Hf3Ni2B9 [R-3m] was studied in ML-r2SCAN, where its predicted E_g equals 0.00 eV.
Si0.53125Ge0.46875/Si0.25Ge0.75 on Si(110) was studied in ML-HSE06 + SOC (remark: this method failed a lab check), where its E_c(second layer) - E_c(first layer) equals 0.02 eV.
N on the O site in In7GaO12 [C2/c] was studied in ML-r2SCAN with HSE06 band edges (remark: further charges may be stable), where its charge-state transition level (1+/0) referenced to the VBM equals 1.16 eV.
Within ML-r2SCAN with hybrid band edges, an amorphous Ga0.8Al0.2O1.5/4H-SiC gate stack (remark: a learned potential made the glass; this method failed a lab check) is found to have an electron barrier height of -0.76 eV.
Within ML-r2SCAN, the (100) surface of CaYAl6 [Pmm2] is found to have an electron work function of 3.76 eV.
Within ML-r2SCAN+rVV10, a (010)-oriented C12H9FN2O surface [Cc] is found to have a surface energy per unit area of 0.15 J m⁻².
Within an ML model of a dielectric-dependent hybrid + SOC, Y0.5Bi0.5GaO3/NaSbO3 on PbSn0.75Ti0.25O3(001) (remark: this method failed a lab check) is found to have an E_v(first layer) - E_v(second layer) of 1.34 eV.
Within ML-r2SCAN+rVV10, Pbcm CaNb2O4(011) on P21/c CaTiSiO5(100) (remark: this method failed a lab check) is found to have a separation work of 1.37 J m⁻².
Within ML-r2SCAN+rVV10 with HSE06 band edges, the Pnna SnWO4(010)/I-42m Cu2CdSiTe4(001) heterojunction is found to have an E_v(film) - E_v(substrate) of -0.99 eV.
Pr4PtNi [Pmc21] was studied in ML-r2SCAN, quasi-harmonic to first order, where its mean linear thermal expansion coefficient at room temperature from r2SCAN equals 10.6 ppm/K.
A neutral vacancy on the Zn sublattice in RhAuZn2 [I4/mmm] (Zn-rich) was studied in ML-r2SCAN, where its E_form equals 1.10 eV.
Pt2AlSn [R-3] was studied in ML-r2SCAN, where its intraband plasma frequency equals 4.54 eV.
VMoPO8 [P1] (evaluated at temperature T = 300 K) was studied in ML-r2SCAN, where its isotope-pure lattice thermal conductivity (LTC) equals 2.91 W/m·K.
Within ML-r2SCAN with HSE06 band edges, interstitial Rh in TbRhO3 [Pnma] (remark: further charges may be stable; 4f levels left out) is found to have a charge-state transition level (1+/0) referenced to the VBM of 1.45 eV.
Within ML-r2SCAN+U, a neutral vacancy on the O sublattice in CaMn4O9 [P2/c] (O-rich) is found to have an E_form of 2.21 eV.
Ti6Mn9In2CoPt3 [P-62m] was studied in ML-r2SCAN, where its shear modulus equals 62 GPa.